Estimated by a model fitted to DFT

Crystal & Symmetry & System & Theory & Remark & Result \\
\hline
α-aluminum oxide & #167 & indium atom occupying an aluminum lattice site paired with a selenium atom occupying an oxygen lattice site & ML-predicted HSE06 hybrid DFT & - & binding energy Eb (positive = bound) for (In_Al–Se_O)⁻² formed from In_Al⁻² + Se_O⁰ 0.85 eV \\
alpha-gallium(III) nitride & - & arsenic atom occupying a nitrogen lattice site paired with a fluorine interstitial & ML-HSE06 hybrid DFT & - & binding energy Eb (positive = bound) for (As_N–F_i)⁺³ formed from As_N⁺¹ + F_i⁺¹ + h⁺ 1.68 eV \\
wurtzite aluminum nitride & - & Hf_i migration, neutral charge state & surrogate r2SCAN meta-GGA & - & migration barrier 2.01 eV \\
hexagonal lanthana & - & Ta_i migration, neutral charge state & ML-predicted HSE06 hybrid DFT & - & migration barrier 1.3 eV \\
zinc-blende boron nitride & - & hafnium atom occupying a boron lattice site paired with a silicon atom occupying a nitrogen lattice site & ML-estimated HSE06 hybrid DFT & - & binding energy Eb (positive = bound) for (Hf_B–Si_N)⁰ formed from Hf_B⁺¹ + Si_N⁻¹ 1.01 eV \\
4H-silicon carbide & - & aluminum atom occupying a silicon lattice site paired with a chromium interstitial & surrogate HSE06 hybrid DFT & shallow levels aren't counted & charge-state transition level (0/−1) referenced to the VBM 3.02 eV \\
2H-molybdenum disulphide & #194 & aluminum atom occupying a molybdenum lattice site paired with a molybdenum vacancy & ML-HSE06 hybrid DFT & - & binding energy Eb (positive = bound) for (Al_Mo–V_Mo)⁻³ formed from Al_Mo⁻² + V_Mo⁻¹ 0.59 eV \\
baddeleyite-type hafnia & - & sodium interstitial paired with a nickel interstitial & estimated HSE06 hybrid DFT & - & binding energy Eb (positive = bound) for (Na_i–Ni_i)⁺¹ formed from Na_i⁺¹ + Ni_i⁰ 0.19 eV \\
baddeleyite (zirconium dioxide) & - & nickel atom occupying a zirconium lattice site paired with an yttrium atom occupying a zirconium lattice site & ML-estimated HSE06 hybrid DFT & - & binding energy Eb (positive = bound) for neutral pair from neutral constituents 0.87 eV \\
cubic indium(III) oxide & - & calcium atom occupying an indium lattice site paired with a nickel atom occupying an indium lattice site & estimated HSE06 hybrid DFT & - & binding energy Eb (positive = bound) for (Ca_In–Ni_In)⁰ formed from Ca_In⁻¹ + Ni_In⁺¹ 0.71 eV \\
beta-Ga2O3 & C2/m & Y on Ga's site next to interstitial vanadium (V, which isn't a vacancy) & ML-HSE06 hybrid DFT & - & binding energy Eb (positive = bound) for neutral pair from neutral constituents 0.23 eV \\
MgO & Fm-3m & Zr on Mg's site next to interstitial C & estimated HSE06 hybrid DFT & - & binding energy Eb (positive = bound) for neutral pair from neutral constituents 3.44 eV \\
zinc-blende ZnS & - & calcium atom occupying a zinc lattice site paired with a chromium interstitial & ML-HSE06 hybrid DFT & - & binding energy Eb (positive = bound) for neutral pair from neutral constituents 0.23 eV \\
zinc-blende GaAs & F-43m & Be on Ga's site next to interstitial Cu & estimated HSE06 hybrid DFT & - & binding energy Eb (positive = bound) for neutral pair from neutral constituents 1.88 eV \\
zinc-blende SiGe & F-43m & Sb on Ge's site next to interstitial N, an ordered alloy & ML-predicted HSE06 hybrid DFT & - & binding energy Eb (positive = bound) for neutral pair from neutral constituents 1.1 eV \\
anatase titania & - & Ga_i migration, 1+ charge state & surrogate r2SCAN meta-GGA & - & migration barrier 0.96 eV \\